Estimated by a model fitted to DFT

According to surrogate r2SCAN meta-GGA, interstitial Zr (Zr_i) diffusion in diamond-cubic C (1+ charge state) has a migration barrier of 2.45 eV.
At the ML-estimated HSE06 hybrid DFT level, an Al vacancy adjacent to Ni substituting for Al in α-Al2O3 (space group R-3c, No. 167) (remark: shallow levels aren't counted) shows a trap depth Ec − Et (0/1-) of 6.6 eV.
At the ML-predicted HSE06 hybrid DFT level, Lu on Mo's site next to a vacancy of S in 2H-MoS2 (space group P63/mmc) shows a complex binding energy for Fermi level at the conduction band minimum (positive if bound) of -0.23 eV.
At the ML-HSE06 hybrid DFT level, Sr substituting for Zr adjacent to Cd substituting for Zr in baddeleyite (ZrO2) (remark: shallow levels aren't counted) shows a trap depth Ec − Et (1-/2-) of 4.05 eV.
At the estimated HSE06 hybrid DFT level, interstitial Li adjacent to interstitial H in wurtzite AlN (space group P63mc, No. 186) (remark: shallow levels aren't counted) shows a trap level Et − Ev (2+/0) of 2.59 eV.
According to ML-predicted HSE06 hybrid DFT, Si substituting for N adjacent to Na substituting for Ga in wurtzite GaN (space group P63mc, No. 186) has a complex binding energy for Na_Ga⁰ + Si_N⁵⁺ -> (Na_Ga–Si_N)⁵⁺ (positive if bound) of 6.19 eV.
According to estimated HSE06 hybrid DFT, Ca on Si's site next to Ga on O's site in Si2N2O (space group Cmc21) has a complex binding energy for neutral defects (positive if bound) of 4.51 eV.
According to estimated HSE06 hybrid DFT, F on C's site next to interstitial K in 4H-SiC (space group P63mc) has a complex binding energy for F_C³⁺ + K_i¹⁺ -> (F_C–K_i)⁴⁺ (positive if bound) of -1.08 eV.
According to surrogate HSE06 hybrid DFT, interstitial F adjacent to Mn substituting for Sr in tetragonal SrTiO3 (remark: shallow levels aren't counted) has a trap level Et − Ev (1+/0) of 0.82 eV.
At the ML-estimated HSE06 hybrid DFT level, Ti substituting for Hf adjacent to Ag substituting for Hf in monoclinic HfO2 (space group P21/c, No. 14) shows a complex binding energy for Ag_Hf⁰ + Ti_Hf⁰ -> (Ag_Hf–Ti_Hf)⁰ (positive if bound) of 0.32 eV.
According to estimated r2SCAN meta-GGA, Ge-vacancy-assisted migration of Ge-site Mo in rutile GeO2 (2- charge state) has a migration barrier of 3.15 eV.
According to ML-estimated HSE06 hybrid DFT, Ag on Si's site next to Au on Si's site in diamond cubic Si (space group Fd-3m) has a complex binding energy for Ag_Si⁰ + Au_Si⁰ -> (Ag_Si–Au_Si)⁰ (positive if bound) of 1.72 eV.
At the ML-HSE06 hybrid DFT level, interstitial vanadium diffusion in wurtzite ZnO (4+ charge state) shows a migration barrier of 1.45 eV.
At the estimated HSE06 hybrid DFT level, Fe substituting for Si adjacent to As substituting for Si in low quartz (SiO2) shows a complex binding energy for As_Si¹⁻ + Fe_Si¹⁻ -> (As_Si–Fe_Si)²⁻ (positive if bound) of -0.56 eV.
According to ML-predicted HSE06 hybrid DFT, Sc substituting for Ga adjacent to Be substituting for Ga in β-Ga2O3 (remark: shallow levels aren't counted) has a trap depth Ec − Et (1+/0) of 3.57 eV.
According to ML-estimated HSE06 hybrid DFT, Ti substituting for In adjacent to Be substituting for In in zincblende InP has a complex binding energy for Be_In¹⁻ + Ti_In¹⁺ -> (Be_In–Ti_In)⁰ (positive if bound) of 0.26 eV.
According to estimated HSE06 hybrid DFT, Ti substituting for In adjacent to As substituting for O in bixbyite In2O3 (space group Ia-3, No. 206) has a complex binding energy for As_O⁵⁺ + Ti_In¹⁺ -> (As_O–Ti_In)⁶⁺ (positive if bound) of -0.81 eV.
According to ML-estimated HSE06 hybrid DFT, interstitial Mn adjacent to interstitial H in diamond-cubic Ge (space group Fd-3m, No. 227) has a complex binding energy for Fermi level in the middle of the gap (positive if bound) of 1.48 eV.
At the ML-predicted HSE06 hybrid DFT level, an O vacancy adjacent to W substituting for Zr in ordered Hf0.5Zr0.5O2 (space group Pc, No. 7) (chemically ordered alloy) shows a complex binding energy for neutral defects (positive if bound) of 0.74 eV.
At the ML-estimated HSE06 hybrid DFT level, Pt migration by the interstitial mechanism in BN (space group P63/mmc) (hexagonal, charge +2) shows a migration barrier of 0.6 eV.
At the estimated HSE06 hybrid DFT level, interstitial Cr adjacent to Mg substituting for Zr in zircon (ZrSiO4) (remark: shallow levels aren't counted) shows a trap level Et − Ev (2+/1+) of 0.23 eV.
At the ML-predicted HSE06 hybrid DFT level, interstitial Mn adjacent to Mg substituting for Y in cubic Y2O3 (remark: shallow levels aren't counted) shows a trap depth Ec − Et (3+/2+) of 4.71 eV.
According to ML-estimated HSE06 hybrid DFT, Nb substituting for La adjacent to B substituting for La in A-type La2O3 (remark: shallow levels aren't counted) has a trap level Et − Ev (4+/3+) of 0.34 eV.